Estimated by a model fitted to DFT

tetragonal FeNi(101)/zircon-type TbVO4(110); surrogate r2SCAN+rVV10 (remark: this method failed a lab check: work of separation); work of separation: 1.6 J/m²
L12 NbRh3(110)/hexagonal MoTe2(0001); surrogate r2SCAN+rVV10 (remark: this method failed a lab check: work of separation); work of separation: 1.7 J/m²
Fd-3m YRh2(100) on Cmcm YSi(001); surrogate r2SCAN+rVV10; work of separation: 3 J/m²
rhombohedral Zr3O(0001)/hexagonal GaS(0001); surrogate r2SCAN+rVV10 (remark: this method failed a lab check: work of separation); work of separation: 1.7 J/m²
P63/mmc VP(10-10) on R-3m RbTbSe2(10-14); surrogate r2SCAN+rVV10 (remark: this method failed a lab check: work of separation); work of separation: 0.4 J/m²
Pb(001) on top of BeO(10−10); surrogate r2SCAN+rVV10 (remark: this method failed a lab check: a work of adhesion's change between two substrates); work of separation: 0.4 J/m²
cubic Mo3Ge(110)/cubic NiAl(110); surrogate r2SCAN+rVV10; work of separation: 4.3 J/m²
bcc Ta(100)/hexagonal Pt2Ge(10-11); surrogate r2SCAN+rVV10; work of separation: 5.4 J/m²
P63/mcm Zr5Ge3(10-10) on Fm-3m Al(100); surrogate r2SCAN+rVV10; work of separation: 3.4 J/m²
fcc Rh(100)/monoclinic Y2MoO6(010); surrogate r2SCAN+rVV10 (remark: this method failed a lab check: work of separation); work of separation: 1.7 J/m²
Ca(001) on top of HfC(001); surrogate r2SCAN+rVV10 (remark: this method has passed no lab check, and failed one on pairs that react); work of separation: 1.6 J/m²
hexagonal PdTe(10-10)/trigonal SiO2(01-11); surrogate r2SCAN+rVV10 (remark: this method failed a lab check: work of separation); work of separation: 0.5 J/m²
Fm-3m TiN(100) on Pm-3m ScPt3(100); surrogate r2SCAN+rVV10; work of separation: 2.5 J/m²
hexagonal YGa2(0001)/orthorhombic ZrSi(001); surrogate r2SCAN+rVV10; work of separation: 2.4 J/m²
P213 RhSi(100) on Pm-3m LuMg(100); surrogate r2SCAN+rVV10; work of separation: 3.2 J/m²
Pnnm CrB4(101) on Cmcm TiSi2(010); surrogate r2SCAN+rVV10; work of separation: 3.3 J/m²
monoclinic Ga2O3(100)/trigonal SrZn2As2(10-11); surrogate r2SCAN+rVV10; work of separation: 0.6 J/m²
Al3Sc(111) on top of MgO(110); surrogate r2SCAN+rVV10 (remark: this method failed a lab check: a work of adhesion's change between two substrates); work of separation: 1.7 J/m²
spinel Co3O4(100)/double perovskite Ca3WO6(001); surrogate r2SCAN+rVV10; work of separation: 2.8 J/m²
rock-salt TbAs(100)/orthorhombic Cu2SnTe3(010); surrogate r2SCAN+rVV10; work of separation: 0.6 J/m²
cubic Mo3Si(111)/tetragonal CuAu(001); surrogate r2SCAN+rVV10; work of separation: 3.9 J/m²
I4/mmm NbGa3(001) on P4/nmm BaHI(001); surrogate r2SCAN+rVV10 (remark: this method failed a lab check: work of separation); work of separation: 0.3 J/m²
α-GaGeTe(0001)/β-BaO2H2(001); surrogate r2SCAN+rVV10; work of separation: 0.3 J/m²
Nb(110) on top of YSi(111); surrogate r2SCAN+rVV10 (remark: this method has passed no lab check, and failed one on pairs that react); work of separation: 2.9 J/m²
tetragonal W2B(101)/hexagonal Ta2AlC(0001); surrogate r2SCAN+rVV10; work of separation: 6 J/m²
trigonal ZrTe2(0001)/hexagonal Si3N4(0001); surrogate r2SCAN+rVV10 (remark: this method failed a lab check: work of separation); work of separation: 0.5 J/m²
Fm-3m Al(100) on P4/mbm YB4(110); surrogate r2SCAN+rVV10; work of separation: 2.7 J/m²
P4/mbm YB4(100) on P21/m Pt6Si5(001); surrogate r2SCAN+rVV10; work of separation: 3 J/m²
tetragonal MgSiAs2(101)/δ-UO3(100); surrogate r2SCAN+rVV10; work of separation: 1.1 J/m²
orthorhombic IrSi(011)/hexagonal NdGa2(0001); surrogate r2SCAN+rVV10; work of separation: 3.1 J/m²
cubic YPd3(100)/cubic CdTe(100); surrogate r2SCAN+rVV10 (remark: this method failed a lab check: work of separation); work of separation: 1.5 J/m²
hexagonal MgB2(0001)/orthorhombic CsS(011); surrogate r2SCAN+rVV10 (remark: this method failed a lab check: work of separation); work of separation: 0.6 J/m²